## C1 Pb1 Y3 (space group Pm-3m, cubic), (210)-oriented surface
ML-r2SCAN results
surface energy σ: 1.3 J/m²

## O5 P1 Pa1 (space group Pnma, orthorhombic)
ML-r2SCAN results
r2SCAN high-frequency relative permittivity: 3.2

## Fe(110)–ML α-In2Se3 (tetrahedral In down) interface
ML-r2SCAN+rVV10 with HSE06 band edges results
remark: this method failed a lab check
E_c − E_F at the interface: 0.4 eV

## CoPtGe2 (space group Pmn21)
ML-r2SCAN results
K_0: 161 GPa

## Al0.0625Ga0.9375As0.0625Sb0.9375–Hg0.25Cd0.1875Mg0.5625S0.75Te0.25 heterointerface on InP(110)
ML-HSE06 + spin-orbit coupling results
remark: this method failed a lab check
band offset VBM(Al0.0625Ga0.9375As0.0625Sb0.9375) − VBM(Hg0.25Cd0.1875Mg0.5625S0.75Te0.25): 1.7 eV

## Fm-3m TiN(100) on I-42d CuGaSe2(110), fit 3
ML-r2SCAN+rVV10 results
remark: this method failed a lab check
work of interfacial separation: 0.8 J/m²

## Br6 Ca1 Cd2 (space group C2/m, monoclinic)
ML-r2SCAN and r2SCAN+rVV10 results
optical dielectric constant: 3.6

## fcc Ni(100)/rock-salt CdO(100)
ML-r2SCAN+rVV10 with HSE06 band edges results
remark: this method failed a lab check
E_c − E_F at the interface: -1.0 eV